1. amorphous As40Sn27Se33: ML-r²SCAN+rVV10 (remark: a learned potential made the glass) mass density 5.27 g cm⁻³
2. a-Si$_{0.52}$La$_{0.29}$Zr$_{0.19}$O$_{0.74}$N$_{0.74}$: ML-r²SCAN+rVV10 (remark: a learned potential made the glass) mass density 4.65 g cm⁻³
3. a-W$_{0.55}$In$_{0.45}$O$_{2.325}$: ML-r²SCAN+rVV10 (remark: a learned potential made the glass) mass density 6.35 g cm⁻³
4. a-La$_{0.9}$P$_{0.1}$O$_{1.31}$N$_{0.2}$: ML-r²SCAN+rVV10 (remark: a learned potential made the glass) mass density 6.00 g cm⁻³
5. amorphous Fe$_{64}$Co$_{20}$B$_{9}$Hf$_{7}$ alloy: ML-r2SCAN meta-GGA (remark: a learned potential made the glass) mass density 8.58 g cm⁻³
6. amorphous Hf64Si36 oxynitride with 41% N: ML-r²SCAN+rVV10 (remark: a learned potential made the glass) mass density 7.54 g cm⁻³
7. amorphous Ge33Ga22Se28Te17: ML-r²SCAN+rVV10 (remark: a learned potential made the glass) mass density 5.10 g cm⁻³
8. a-SiO$_{2}$-HfO$_{2}$-Ta$_{2}$O$_{5}$ (molar ratio 54.4:43.1:2.6): ML-r²SCAN+rVV10 (remark: a learned potential made the glass) mass density 5.21 g cm⁻³